ML-r2SCAN meta-GGA predicts that CrFeHf6 (#123) has a Debye temperature (ΘD) of 255 K.
ML-r2SCAN meta-GGA gives LaRhCuIn2 (#119) a Debye temperature (ΘD) of 161 K.
ML-r2SCAN meta-GGA gives La2YTiCu2Si (Cmmm) a Debye temperature (ΘD) of 246 K.
ML-r²SCAN+U predicts that ZnCoF4 (C2) has a Debye temperature (ΘD) of 381 K.
ML-r2SCAN meta-GGA gives Sr2Rh3Ir (#166) a Debye temperature (ΘD) of 277 K.
ML-r2SCAN meta-GGA gives V6SiRu (Pm-3) a Debye temperature (ΘD) of 542 K.
ML-r2SCAN meta-GGA gives Ti2PtInAl2 (#187) a Debye temperature (ΘD) of 375 K.
ML-r2SCAN meta-GGA gives AgZnSb (#39) a Debye temperature (ΘD) of 202 K.